ML estimates:

ML-r2SCAN meta-GGA run on amorphous Zn0.4Sn0.3Ga0.3O1.45 (remark: a learned potential made the glass) finished: low-frequency dielectric constant = 14
ML-r2SCAN+rVV10 run on Al6Cu3TlGeSe13 (P-1, #2), temperature: 300 finished: r2SCAN-BTE orientationally averaged lattice thermal conductivity at 300 K in the isotopically pure limit = 0.5 W m-1 K-1
ML-r2SCAN meta-GGA run on Hf2MoAl3 (Cmcm), (111) surface finished: surface formation energy = 2.1 J/m2
ML-r2SCAN meta-GGA run on B13Co37Fe43Si7 glass (remark: a learned potential made the glass) finished: mass density = 7.7 g/cm³
ML-r2SCAN+rVV10 with HSE06 band edges run on Bi6TeO12 (R-3, #148), point defect C_O, at the allowed chemical potentials that minimize its formation energy (remark: further charges may be stable) finished: E_form (EF at midgap) = 6.3 eV
ML-PBEsol+U run on TaNa3F8 (C2/c, #15) finished: ε(0) = 7
ML-r2SCAN meta-GGA run on LaSr3P3 (P213, #198) finished: B0 = 48 GPa
ML-HSE06 hybrid DFT run on C11H9ReGe2O2 (P-1, #2) finished: predicted Eg = 3.8 eV
ML-r2SCAN meta-GGA run on crystalline Nb3VC4 on an amorphous Al2O3 substrate (remark: a learned potential made the glass) finished: unrelaxed work of separation = 1.1 J/m2
ML-r2SCAN meta-GGA run on ZnCa4S5 (R3m, #160) finished: ε(0) = 8
ML-r2SCAN meta-GGA run on fcc Mg, dilute-limit La incorporation finished: solution energy relative to the elemental solute = 0.4 eV
an ML model of the study of a defect (r2SCAN+rVV10, against HSE06's band edges) run on Be7CdTe8 (C2, #5), point defect H_i (remark: further charges may be stable) finished: E_f(defect) at EF = (EV + EC)/2 for the most favorable chemical potentials = 1.5 eV
ML-r2SCAN with HSE06 band edges run on NiGe contact to GaN(000-1) (remark: this method failed a lab check) finished: n-type SBH = 0.8 eV
ML-r2SCAN with hybrid band edges run on amorphous P0.7Y0.3O1.6N0.4 in contact with 4H-SiC (remark: a learned potential made the glass; this method failed a lab check) finished: conduction-band offset (insulator minus the semiconductor) = 3.1 eV
ML-r2SCAN meta-GGA run on barium in platinum at 900 K finished: intergranular segregation free energy = -1.9 eV
ML-r2SCAN meta-GGA run on HfW2 on InP(001) finished: interfacial energy = 0.1 J/m2